Estimated by a model fitted to DFT

compound  theory  remark  W$_{sep}$ [J m⁻²]
film of LaZn (110) on Ti$_{6}$O (10-10)  ML-r²SCAN+rVV10  -  2.6
film of Cr (110) on Mo$_{2}$N (001)  ML-r²SCAN+rVV10  -  3.88
film of SrMg (110) on InGaP$_{2}$ (001) [zincblende (100)]  ML-r²SCAN+rVV10  this method failed a lab check: work of separation  1.7
C2/m Nb2Se(100) on Pm-3m ScRh3(110)  ML-r²SCAN+rVV10  -  3.27
Pm-3m NbIr3(110) on C2/m Al2O3(100)  ML-r²SCAN+rVV10  this method failed a lab check: work of separation  1.36
film of YN (100) on Lu$_{2}$Si$_{2}$O$_{7}$ (110)  ML-r²SCAN+rVV10  -  1.36
film of Mo$_{5}$Ge$_{3}$ (110) on Ho (0001)  ML-r²SCAN+rVV10  -  3.54
film of TiSe (10-10) on TlInSe$_{2}$ (211)  ML-r²SCAN+rVV10  this method failed a lab check: work of separation  0.54
R-3m Bi(01-15) on P4bm Ba2TiSi2O8(100)  ML-r²SCAN+rVV10  this method failed a lab check: work of separation  0.39
film of AlB2-type YSi$_{2}$ (10-10) on Cu$_{3}$Au (100)  ML-r²SCAN+rVV10  -  3.19
Pnma SrRuO3(100) on F-43m LiZnP(110)  ML-r²SCAN+rVV10  this method failed a lab check: work of separation  1.69
CdF$_{2}$ (110)/Ta (110) interface  ML-r²SCAN+rVV10  this method failed a lab check: a work of adhesion's change between two substrates  2.68